Estimated by a model fitted to DFT

diamond cubic silicon, Mn-Li pair (Mn_i–Li_i) | surrogate HSE | binding energy Eb (> 0 is attractive) for (Li_i-Mn_i)⁰ from Li_i⁺ + Mn_i⁰ + e⁻: 0.49 eV
CuAu-I ordered InGaAs2 (space group No. 115), Zn-O pair (Zn_Ga–O_As), ordered arrangement of the alloy atoms | estimated HSE | binding energy Eb (> 0 is attractive) for (O_As-Zn_Ga)⁰ from O_As⁺ + Zn_Ga⁻: 0.69 eV
monoclinic hafnium oxide, vanadium interstitial defect paired with a Ni substitutional on Hf | ML-HSE (remark: shallow levels aren't counted) | (0/+) charge transition level above the VBM: 3.09 eV
3C-SiC (space group F-43m), B on Si's site next to Ge on Si's site | ML-estimated HSE | binding energy Eb (> 0 is attractive) for (B_Si-Ge_Si)⁻ from B_Si⁻ + Ge_Si⁰: 0 eV
B1 magnesium oxide, In-B pair (In_Mg–B_Mg) | estimated HSE | binding energy Eb (> 0 is attractive) for (B_Mg-In_Mg)⁰ from B_Mg⁰ + In_Mg⁰: 1.43 eV
cubic Y2O3 (space group Ia-3), As on Y's site next to interstitial N | surrogate HSE (remark: shallow levels aren't counted) | (3+/4+) charge transition level above the VBM: 0.9 eV
hexagonal lanthanum oxide (space group No. 164), O-Fe pair (O_i–Fe_i) | surrogate HSE (remark: shallow levels aren't counted) | (3+/4+) charge transition level above the VBM: 0.88 eV
cubic zirconium nitride (space group No. 225), Cu–vacancy pair moving on the N sublattice, rock-salt | ML-predicted r²SCAN | migration barrier: 3.65 eV
Si2N2O (space group Cmc21), As on Si's site next to a vacancy of N | ML-HSE | binding energy Eb (> 0 is attractive) for Fermi energy at the valence band edge: -0.46 eV
alpha-beryllium oxide, Ti-Si pair (Ti_Be–Si_O) | ML-estimated HSE | binding energy Eb (> 0 is attractive) for (Si_O-Ti_Be)⁶⁺ from Si_O⁴⁺ + Ti_Be²⁺: -2.62 eV
monoclinic IGZO (space group No. 10), vacancy-Zn pair (Vac_Zn–Zn_Ga), ordered arrangement of the alloy atoms | ML-estimated HSE | binding energy Eb (> 0 is attractive) for Fermi energy at the conduction band edge: -0.69 eV
B4 zinc oxide, Na-Li pair (Na_i–Li_i) | ML-estimated HSE | binding energy Eb (> 0 is attractive) for (Li_i-Na_i)²⁺ from Li_i⁺ + Na_i⁺: -0.35 eV
m-zirconia, Y-Mg pair (Y_Zr–Mg_Zr) | ML-estimated HSE (remark: shallow levels aren't counted) | (0/+) charge transition level above the VBM: 0.62 eV
cubic YAG (space group No. 230), S–vacancy pair moving on the O sublattice, garnet, q = +2 | ML-predicted r²SCAN | migration barrier: 1.9 eV
monoclinic HZO (space group No. 7), Cu-Se pair (Cu_i–Se_O), ordered arrangement of the alloy atoms | ML-HSE (remark: shallow levels aren't counted) | (+/2+) charge transition level above the VBM: 2.23 eV
wurtzite gallium nitride (space group No. 186), Cu-Hf pair (Cu_i–Hf_Ga) | surrogate HSE | binding energy Eb (> 0 is attractive) for neutral pair from neutral constituents: 1.18 eV
CdTe (space group F-43m), Ru migration by the interstitial mechanism, zinc-blende, charge +1 | ML-estimated HSE | migration barrier: 0.63 eV
zinc-blende boron nitride, Zr-Sn pair (Zr_B–Sn_B) | estimated HSE | binding energy Eb (> 0 is attractive) for (Sn_B-Zr_B)²⁻ from Sn_B⁻ + Zr_B⁻: 1.29 eV
diamond-cubic Ge (space group Fd-3m), interstitial Co next to interstitial H | estimated HSE | binding energy Eb (> 0 is attractive) for (Co_i-H_i)⁰ from Co_i⁺ + H_i⁻: 0.98 eV
cubic calcium fluoride (space group No. 225), Cu–vacancy pair moving on the Ca sublattice, fluorite-type, q = -2 | ML-r²SCAN | migration barrier: 1.86 eV
beta-gallium oxide (space group No. 12), Mo-Mg pair (Mo_Ga–Mg_Ga) | ML-estimated HSE (remark: shallow levels aren't counted) | (0/+) charge transition level above the VBM: 2.45 eV
quartz (silica) (space group No. 154), Ca-C pair (Ca_Si–C_Si) | estimated HSE | binding energy Eb (> 0 is attractive) for (C_Si-Ca_Si)²⁻ from C_Si⁰ + Ca_Si²⁻: 1.13 eV
monoclinic alumina (space group No. 12), Pt diffusing interstitially, θ-phase, q = +1 | ML-estimated r²SCAN | migration barrier: 0.56 eV
cubic indium phosphide (space group No. 216), Sr–vacancy pair moving on the In sublattice, zinc-blende, q = -4 | surrogate r²SCAN | migration barrier: 2 eV
cubic zinc telluride (space group No. 216), Al diffusing interstitially, zinc-blende, q = +1 | ML-estimated HSE | migration barrier: 0.99 eV
C (space group Fd-3m), Mo on C's site next to P on C's site | ML-estimated HSE | binding energy Eb (> 0 is attractive) for (Mo_C-P_C)²⁻ from Mo_C⁻ + P_C⁰ + e⁻: 2.22 eV
zinc-blende SiGe (space group No. 216), Se-P pair (Se_Si–P_Si), ordered arrangement of the alloy atoms | ML-estimated HSE (remark: shallow levels aren't counted) | (+/2+) charge transition level above the VBM: 0.39 eV
zinc-blende ZnS (space group No. 216), Se-Ge pair (Se_S–Ge_Zn) | estimated HSE (remark: shallow levels aren't counted) | (0/2+) charge transition level above the VBM: 1.64 eV
zinc-blende GaAs (space group F-43m), Na on Ga's site next to a vacancy of As | ML-HSE (remark: shallow levels aren't counted) | (−/+) charge transition level above the VBM: 0.47 eV
α-quartz GeO2 (space group P3121), interstitial Li next to interstitial Ni | estimated HSE (remark: shallow levels aren't counted) | (+/2+) charge transition level above the VBM: 1.94 eV
cubic gallium phosphide (space group No. 216), F diffusing interstitially, zinc-blende, q = +1 | ML-predicted HSE | migration barrier: 1.96 eV
rutile SnO2 (space group P42/mnm), Ca on Sn's site next to Sr on Sn's site | surrogate HSE (remark: shallow levels aren't counted) | (3−/2−) charge transition level above the VBM: 2.07 eV